Calculated results with some random noise added

Crystal & Symmetry & System & Method & Remark & Result \\
\hline
4H-SiC & - & P-on-Si substitution and C at an interstitial site on neighbouring sites & approximate HSE06 & - & location of ε(+2/+1) above the valence band edge 0.81 eV \\
Hf0.5Zr0.5O2 in hafnia's polar orthorhombic form, with Hf and Zr in alternate (001) planes & - & empty O lattice site adjacent to Al at a site normally held by Hf & approximate HSE06 & - & transition level above valence band (+2/+1) 0.65 eV \\
θ-Al2O3 & - & fluorine substituting for oxygen paired with hafnium on the aluminum site & approximate HSE06 & - & ε(0/-1) referenced to the valence band edge 5.03 eV \\
sinoite (Si2N2O) & - & V_N-V_Si pair & approximate HSE06 & v_N–v_Si can rearrange into a lower defect & thermodynamic +2/+1 level above the valence band 0.24 eV \\
β-Ga2O3 & - & Zn at a Ga site next to Zn in place of one Ga atom & approximate HSE06 & - & transition level above valence band (-1/-2) 1.94 eV \\
zinc-blende ZnS & F-43m & Ag_Zn-V_Zn pair & approximate HSE06 & the host may rearrange around Ag_Zn–v_Zn(0); Ag_Zn–v_Zn can rearrange into a lower defect & ε(0/-1) referenced to the valence band edge 0.58 eV \\
polar orthorhombic HfO2 & - & complex of substitutional La on the Hf sublattice and Ta at a Hf site & approximate HSE06 & - & thermodynamic -1/-3 level above the valence band 4.83 eV \\
wurtzite AlN & P63mc & Si substituting for Al beside Ge substituting for Al & approximate HSE06 & - & (0/-2) level measured from the valence band maximum 6.16 eV \\
bixbyite Sc2O3 & - & vacant O site paired with an extra H atom between lattice sites at nearest-neighbour distance & approximate HSE06 & at or just beyond a band edge in HSE06 & -1/-2 thermodynamic level (from VBM) 5.98 eV \\
ZB GaAs & - & nearest-neighbour configuration of C occupying one As site and a single Cu atom replacing Ga & approximate HSE06 & - & -2/-3 level relative to the VBM 0.81 eV \\
zircon (ZrSiO4) & - & N on O's site next to P on Si's site & approximate HSE06 & the host may rearrange around N_O–P_Si(+3) & +3/+2 thermodynamic level (from VBM) 0.44 eV \\
m-ZrO2 & - & La at a site normally held by Zr and the Ge-on-Zr substitution side by side & approximate HSE06 & - & -1/-3 charge-state transition energy above the VBM 3.83 eV \\
zircon-type HfSiO4 & - & Al_Si substitution paired with a Si_Hf substitution & approximate HSE06 & Al_Si–Si_Hf can rearrange into a lower defect & thermodynamic charge transition level (-2/-3) from the valence band 6.35 eV \\
α-quartz SiO2 & - & C on O's site next to Hf on Si's site & approximate HSE06 & C_O–Hf_Si(-1) has rearranged away from the named sites & 0/-1 ionization level above the VBM 4.17 eV \\
C-type Y2O3 & - & Zr occupying one Y site as a nearest neighbour of a single Si atom replacing Y & approximate HSE06 & - & thermodynamic +3/+2 level above the valence band 0.8 eV \\
Cu2O & Pn-3m & Zn_Cu substitution & approximate HSE06 & - & ε(+1/0) above the valence band maximum 1.31 eV \\
A-type La2O3 & - & Hf_La substitution paired with Si at a La site & approximate HSE06 & the host may rearrange around Hf_La–Si_La(+4) & +4/+2 charge-state transition energy above the VBM 0.34 eV \\
CaF2 & Fm-3m & yttrium substituting for calcium paired with yttrium at a calcium site & approximate HSE06 & the host may rearrange around Y_Ca–Y_Ca(0) & ε(+2/0) referenced to the valence band edge 8.2 eV \\
wurtzite GaN & - & F on N's site next to Mn on Ga's site & approximate HSE06 & - & +1/-1 charge-state transition energy above the VBM 3.08 eV \\
SiGe, ordered as zinc blende (the real alloy is random) & - & complex of an interstitial H atom and Sn on the Ge sublattice at nearest-neighbour separation & approximate HSE06 & Sn_Ge–H_i(+1) can rearrange into a lower defect & ε(+1/-1) − E_V 0.32 eV \\
bixbyite In2O3 & - & single F atom replacing O next to the V_O defect & approximate HSE06 & - & ε(+3/+2) − E_V 2.05 eV \\
beta-Si3N4 & - & vacancy on the Si site next to an O interstitial & approximate HSE06 & v_Si–O_i(0) can rearrange into a lower defect; v_Si–O_i(-1) can rearrange into a lower defect; v_Si–O_i can rearrange into a lower defect & energy of the 0/-1 transition above the valence band top 1.34 eV \\
MgO & Fm-3m & nearest-neighbour configuration of one H atom in an interstitial position and the H interstitial & approximate HSE06 & - & (0/-2) level measured from the valence band maximum 5.32 eV \\
diamond-cubic Ge & - & Ga at a site normally held by Ge directly beside a single N atom replacing Ge & approximate HSE06 & - & energy of the -1/-2 transition above the valence band top 0.21 eV \\